Approximate values: calculated results with some random noise added.

For Cu_i at the Al$_{0.5}$Ga$_{0.5}$As/GaAs(001) heterointerface (1.56×10¹⁴ cm⁻²), the solute energy within Al$_{0.5}$Ga$_{0.5}$As referenced to that within GaAs expected from approximate r²SCAN is -0.2 eV.
Property: conduction band step from WS$_{2}$ to SnS$_{2}$; system: the 2D heterostructure SnS$_{2}$/WS$_{2}$; approximate r2SCAN+rVV10 with HSE06 band edges value: -1.0 eV.
The predicted p-type SBH for Fm-3m Ni(111) on P63mc CdSe(10-10) (remark: this method failed a lab check: a barrier's change between two metals on one substrate), using approximate r2SCAN+rVV10 with HSE06 band edges, is about 1.74 eV.
Using approximate r2SCAN (Ansatz, relaxing), we find that the E$_{seg}$ per defect for the Ru (20$\bar{2}$1) GB with O (site 1) and C (site 3) interstitials and F substituting for Ru at the loose site is about -1.94 eV.
Entry for Sb in place of Ge or Si at the interface of Ge on Si(111) (1.95×10¹⁴ per cm²): approximate HSE impurity energy at the interface relative to the Si interior = about 0.01 eV.
The short answer is that the approximate HSE relative energy of an interstitial in bulk silicon (main interface site as zero) for interstitial H at the Si$_{0.5}$Ge$_{0.5}$/Si(001) interface (1.69×10¹⁴ cm⁻²) (remark: the alloy is an ordered stand-in) is about 0.04 eV.
